# Estimates from a network trained on simulations

an ML model of a learned potential predicts that a-Mg18As19S63 has a density ρ of 2.70 g/cm^3.